Surrogate-model predictions:

TiCu₂SnO₆ [P2₁/c, monoclinic] by ML-r²SCAN+U shifted to the HSE06 gap => long-wavelength limit of the optical refractive index n_∞ 2.26
Rb₁₄Np₇Tl₇TeO₃₇ [Immm, orthorhombic] by ML-r²SCAN shifted to the HSE06 gap + SOC => long-wavelength limit of the optical refractive index n_∞ 2.03
CSe₇Br₂NF₃ [P-1, triclinic] by ML-r²SCAN+rVV10 shifted to the HSE06 gap => long-wavelength limit of the optical refractive index n_∞ 2.44
SrAg₂SnF₈ [P2/m, monoclinic] by ML-r²SCAN shifted to the HSE06 gap => long-wavelength limit of the optical refractive index n_∞ 1.556
Li₃BaP₂ [C2/m, monoclinic] by ML-r²SCAN shifted to the HSE06 gap => long-wavelength limit of the optical refractive index n_∞ 2.73
Pa₂Mn₃GaH₁₃ [P1, triclinic] by ML-r²SCAN shifted to the HSE06 gap => long-wavelength limit of the optical refractive index n_∞ 3.49
MgNiAl2O6 [P-1] by ML-r²SCAN+U shifted to the HSE06 gap => long-wavelength limit of the optical refractive index n_∞ 2.15
Ba₁₂Te₂SeBr₁₈ [Immm, orthorhombic] by ML-r²SCAN shifted to the HSE06 gap + SOC => long-wavelength limit of the optical refractive index n_∞ 1.86
C₇H₈I₂O₂ [P-1, triclinic] by ML-r²SCAN+rVV10 shifted to the HSE06 gap => long-wavelength limit of the optical refractive index n_∞ 1.89
Cs₂Cr₃Te₄ [Fmm2, orthorhombic] by ML-r²SCAN shifted to the HSE06 gap => long-wavelength limit of the optical refractive index n_∞ 2.57
Cs₂Pt(NO₄)₂ [P-1, triclinic] by ML-r²SCAN shifted to the HSE06 gap => long-wavelength limit of the optical refractive index n_∞ 1.74
RbNa₃Sb₂O₅ [Cm, monoclinic] by ML-r²SCAN shifted to the HSE06 gap => long-wavelength limit of the optical refractive index n_∞ 1.82
Nd₂W₃O₁₂ [C2/c, monoclinic] by ML-r²SCAN shifted to the HSE06 gap => long-wavelength limit of the optical refractive index n_∞ 1.99
K₃Ca₂H₇ [I4/mmm, tetragonal] by ML-r²SCAN shifted to the HSE06 gap => long-wavelength limit of the optical refractive index n_∞ 1.66
Rb₃VO₂S₂ [P2₁/c, monoclinic] by ML-r²SCAN shifted to the HSE06 gap => long-wavelength limit of the optical refractive index n_∞ 1.90
Al₁₅Tl₂Ga₃F₃₀ [Pmmn, orthorhombic] by ML-r²SCAN shifted to the HSE06 gap => long-wavelength limit of the optical refractive index n_∞ 1.74